| Compound | Symmetry | Case | Functional | Remark | Result |
|---|---|---|---|---|---|
| MgSn2F6 | P-1 | F vacancy | ML-DD-RSH-CAM | further charges may be stable | transition level above valence band (0/-1) 4.43 eV |
| Be4CuFO4 | Pc, monoclinic | - | ML-r2SCAN+U | without LO-TO splitting | top optical phonon 981 cm⁻¹ |
| Al4Nd2Pd4Re7W | R-3m, rhombohedral | (10-17)-oriented surface | an ML model of the study of adsorption in HSE06 (starting from r2SCAN's structures) | - | adsorption energy of COOH by HSE06 -2.23 eV |
| bismuth cadmium telluride (Bi2Cd10Te7) | P21, monoclinic | - | ML-r2SCAN+rVV10 | - | energy of formation -0.33 eV per atom |
| Ba5Se4S | Immm | - | ML-DFT-r2SCAN | - | static permittivity 12.5 |
| a-TeO2–ZrO2 (89 mol% TeO2, 11 mol% ZrO2) | - | - | ML-r2SCAN+rVV10 | a learned potential made the glass | Young's modulus 48.2 GPa |
| aluminum (Al) | - | Ni at infinite dilution | ML-DFT-r2SCAN | - | heat of solution from its element -0.92 eV |
| O7SrTe2Zn2 | C2, monoclinic | - | ML-DFT-r2SCAN | - | hole mass 3.8 m_e |
| InGaAs (In content 50%)/InAlAs (In content 62.5%) heterojunction on a (001) GaSb substrate | - | - | ML-HSE06 with spin–orbit coupling | this method failed a lab check | electron barrier from the first layer into the second 0.38 eV |
| Cu2InK2MgS8Ti2 | P-1, triclinic | chlorine on the sulfur site (Cl_S) | ML-DFT-HSE06 | further charges may be stable | transition level above valence band (+1/0) 1.07 eV |
| gadolinium nickel gallium oxide (Gd3Ni2Ga2O3) | P3, trigonal | neutral vacancy on the oxygen sublattice (V_O), under oxygen-rich conditions | ML-DFT-r2SCAN | - | defect formation energy 6.04 eV |
| In2O3Pr2Se | C2, monoclinic | - | ML-DFT-r2SCAN | - | mean lattice thermal conductivity with one isotope of each element at 300 K by the Boltzmann equation in r2SCAN 1.95 W/(m K) |
| NiIr intermetallic | Cmcm, orthorhombic | (001)-oriented surface | ML-RPBE | - | work function 4.91 eV |
| Fm-3m SrF2(111) on Pnma GeS(001) | - | - | ML-r2SCAN+rVV10 | this method failed a lab check | work of separation 0.24 J/m² |
| 1L-BiOBr on a gold(110) electrode | - | - | ML-r2SCAN+rVV10 with HSE06 band edges | this method failed a lab check | electron barrier -0.28 eV |
| monolayer MoSSe (Se side down) on V(110) | - | - | ML-r2SCAN+rVV10 | - | unrelaxed work of separation 1.84 J/m² |